Output of a DFT surrogate for real and hypothetical materials:

Q: What does ML-RPBE give for a tetragonal FeNi2Cu(0 0 1) slab (space group P4/mmm)?
A: The RPBE-calculated adsorption energy E_ads for OH is -0.17 eV.

Q: What does ML-r²SCAN+rVV10 give for BiTi8O7(010) (Cmmm)/Mo2GaC(10-10) (P63/mmc), coincidence cell 2 (remark: this method failed a lab check)?
A: The ideal work of separation (W_sep) is 1.63 J m-2.

Q: What does an ML model of a dielectric-dependent hybrid + SOC give for the LaLuO3/Ba0.5Sr0.5Hf0.25Ti0.75O3 heterojunction, strained to SrZr0.75Hf0.25O3 (001) (remark: this method failed a lab check)?
A: The ΔEc (Ba0.5Sr0.5Hf0.25Ti0.75O3 relative to LaLuO3) is -3.38 eV.

Q: What does ML-r²SCAN with HSE06 band edges give for a Hf contact to AlGaN2(0001) (remark: this method failed a lab check)?
A: The n-type Schottky barrier height is 1.37 eV.

Task: estimate the ML-HSE06 + SOC result for the In0.125Al0.125Ga0.75As/InAs0.875Sb0.125 heterojunction, strained to GaAs (001) (remark: this method failed a lab check).
Answer: ΔEc (InAs0.875Sb0.125 relative to In0.125Al0.125Ga0.75As) -0.56 eV

Task: estimate the ML-DFT (r2SCAN) result for a monoclinic Fr2U2Se7(0 0 1) slab (space group P21/c) (from the bulk band edges).
Answer: valence band maximum below the vacuum level 4.31 eV

Q: What does ML-DFT (r2SCAN) give for the (20-21) surface of BaRu2Pd9 (space group P6/mmm)?
A: The vacuum work function is 4.16 eV.

Task: estimate the ML-DFT (r2SCAN) result for MgW2MoN6 (space group R3m) (remark: without LO-TO splitting).
Answer: highest phonon wavenumber at q = 0 (without LO–TO splitting) 871 1/cm

Task: estimate the ML-r²SCAN with HSE06's shift result for amorphous Si70Al21Na9 oxide (remark: a learned potential made the glass; this method failed a lab check).
Answer: predicted Eg (Tauc) 6.80 eV

Task: estimate the ML-DFT (r2SCAN) result for triclinic Na2Mo2O7 (space group P-1) (remark: without LO-TO splitting).
Answer: highest phonon wavenumber at q = 0 (without LO–TO splitting) 964 1/cm

Q: What does ML-hybrid DFT (HSE06) give for the point defect V_{O} in orthorhombic Ca2TiO4 (space group Pbam) (remark: further charges may be stable)?
A: The (1+/0) defect level above the top of the valence band is 3.95 eV.

Q: What does ML-r²SCAN+rVV10 give for a-SbTeSe (atomic ratio Sb:Te:Se = 16:21:63) (remark: a learned potential made the glass)?
A: The energy of formation ΔEf is 0.00 eV per atom.